Estimates, from a fitted model

# ML-estimated longitudinal sound velocity [km/s]; ML-estimated bulk modulus K [GPa]; ML-estimated Young's modulus [GPa]; ML-estimated T_m [K]
AgTl2F3 | 2.52 34.3 29.8 637
HgRhSn | 3.83 106 117 1053
Ni8RuS8 | 5.7 118 138 1335
Al2(FeGe)3 | 5.9 130 192 1226
Zr4Co2NiSb2As2 | 5.4 130 177 1762
Ni12P7Y2 | 6.3 177 206 1560
BaGd2Sc2O7 | 6.2 141 195 2430
Mg2Si0.79Sn0.19Ge0.01Sb0.01 | 6.9 52 100 1286
K2LiI3 | 2.59 13.9 17.4 784
ZnCu2AsP | 4.66 88 97 1042
Mg2Ge0.39Sn0.12Si0.48Bi0.01 | 6.4 53 99 1281
Er2Nb3Si4 | 6.1 144 229 2327
GePt3 | 4.02 229 160 1450
Eu2ZnGa3 | 3.68 45.4 80 1178
CdInTeAs | 3.63 48.3 52 1138
Zr0.784Y0.336Ir0.98Sb0.9 | 4.66 152 168 2073
Sr0.2Mg1.8Si0.49Sn0.5Bi0.01 | 5.7 47.6 87 1188
Li4SO5 | 6.5 55 76 1123
Ca4P3 | 6.1 53 72 1798
SrMg(CO3)2 | 6.4 83 102 1340
BaLaSe2 | 3.95 57 72 2014
Ag2Se0.94S0.06 | 3.05 63 33.2 1078
CuInTe1.84Se0.16 | 3.57 43.7 52 1047
Li2O0.95S0.05 | 9.0 74 146 1623